# Surrogate-model predictions for materials that may not exist (not calculations)

We ran ML-hybrid DFT (HSE06) on Fr2HgPo2 [C2/m] and found that its estimated band gap is 1.51 eV.